Estimates, from a fitted model

# ML-estimated rigidity [GPa]; ML-estimated Young modulus [gigapascals]; ML-estimated energy of formation [eV per atom]; ML-estimated polycrystalline bulk modulus [GPa]
Ti2Cl5, 13 31.5 -1.84 17
Pr3 Sb5 Zr1, 38 97 -1.16 70
O4 Pd2 Ti1, 53 140 -1.73 180
Er1 Fe1 In5, 36 95 -0.25 75
F6 Pt1 Sr1, 13 31.4 -2.54 26
N6 O1, 4.2 10.8 0.54 8
B3 C1 Ge1 Ti2 Yb1, 120 294 -0.81 170
MgB1.77C0.23, 110 261 -0.23 140